Estimated by a model fitted to DFT

Fm-3m NdTe(100) on top of Pm-3m Ti3InN(110) | ML-r2SCAN+rVV10 | work of separation (WoS): 2.13 J/m2